Surrogate-model predictions

SrNbO3(010) (Pnma) deposited on SrGa4(112) (I4/mmm) | ML-r2SCAN+rVV10 | ideal work of separation (W_sep): 1.46 J/m^2
Pnnm CuSe2(010) on I4/mmm NbPd3(112) | ML-r2SCAN+rVV10 | ideal work of separation (W_sep): 1.9 J/m^2
W(111) (Pm-3n) deposited on Zr5Te6(10-10) (P-3m1) | ML-r2SCAN+rVV10 | ideal work of separation (W_sep): 3.13 J/m^2
CaMgC2O6(10-11) (R-3) deposited on TiO2(101) (P4_2/mnm) | ML-r2SCAN+rVV10 | ideal work of separation (W_sep): 0.65 J/m^2
CoGe2(201) (Cmce) deposited on LaMg(110) (Pm-3m) | ML-r2SCAN+rVV10 | ideal work of separation (W_sep): 2.63 J/m^2
SrHg(100) (Pm-3m) deposited on Ca3Ti2O7(100) (Cmc2_1) | ML-r2SCAN+rVV10 (remark: this method failed a lab check: work of separation) | ideal work of separation (W_sep): 1.27 J/m^2
P-4m2 InGaSb2(112) [zincblende (110)] on F-43m HoNiSb(110) | ML-r2SCAN+rVV10 | ideal work of separation (W_sep): 1.72 J/m^2
Nb2Se3(10-1) (P2_1/m) deposited on CuInS2(110) (I-42d) | ML-r2SCAN+rVV10 (remark: this method failed a lab check: work of separation) | ideal work of separation (W_sep): 0.39 J/m^2
TmMg(100) (Pm-3m) deposited on CoAsS(100) (Pca2_1) | ML-r2SCAN+rVV10 (remark: this method failed a lab check: work of separation) | ideal work of separation (W_sep): 3.03 J/m^2
Sr2Nb5O9(001) (P4/mmm) deposited on Ba3TiS5(001) (I4/mcm) | ML-r2SCAN+rVV10 (remark: this method failed a lab check: work of separation) | ideal work of separation (W_sep): 0.87 J/m^2
Hf2S(0001) (P6_3/mmc) deposited on V2C(111) (Pbcn) | ML-r2SCAN+rVV10 | ideal work of separation (W_sep): 4.22 J/m^2
Pmmn Cu3Al(021) on Fm-3m Fe3Al(100) | ML-r2SCAN+rVV10 | ideal work of separation (W_sep): 3.33 J/m^2
KMgF3(110)–V(110) interface | ML-r2SCAN+rVV10 (remark: this method failed a lab check: a work of adhesion's change between two substrates) | separation work: 0.8 J/m^2
NiTe2(0001) (P-3m1) deposited on Zr2InN(10-10) (P6_3/mmc) | ML-r2SCAN+rVV10 | ideal work of separation (W_sep): 1.26 J/m^2
SrCaGe(001) (Pnma) deposited on FeP2(010) (Pnnm) | ML-r2SCAN+rVV10 | ideal work of separation (W_sep): 1.55 J/m^2
TaSi2(10−11)–In(101) interface | ML-r2SCAN+rVV10 (remark: this method has passed no lab check, and failed one on pairs that react) | separation work: 1.7 J/m^2